{"formula": "rhombohedral NaInSe2(10-14)/tetragonal PbTiO3(100) heterostructure", "xc": "ML-r²SCAN+rVV10 with HSE06 band edges", "valence band offset (NaInSe2 relative to PbTiO3) [eV]": 0.68}